Estimates, from a fitted model

Columns: ML-estimated formation enthalpy [eV/atom]; ML-estimated modulus of compression [GPa]
K2BaV4O12 = -2.6 35.9
antimony pentafluoride = -2.3 14.2
Fm-3m Zn0.2Mg0.8O = -2.9 159
TmGeSbO6 = -2.5 168
Ga3Au = -0.16 81
K6Nd2HoCl15 = -2.5 19.9
HgN2 = 0.28 25.9
Fm-3m AgIr7 = 0.10 302
ErN6BrO10 = -0.62 17.7
NaAg13 = -0.01 91
EuGe4Co7Zn2 = -0.32 152
P212121 Cu3Se3Bi = -0.26 38.6
TiNiS2F14 = -2.2 15.2
Ti6Fe23 = -0.16 162
strontium nitride = -0.70 61
Mn3V12Rh = -0.18 185